Machine-learning estimates, not calculations

* CuAl2 (110)/trigonal GeO2 (01-11): ML-predicted r2SCAN+rVV10 (remark: this method failed a lab check: work of separation) interface separation energy 2.71 J m⁻²
* Ru2Si (001)/AcH2 (111): ML-predicted r2SCAN+rVV10 interface separation energy 2.45 J m⁻²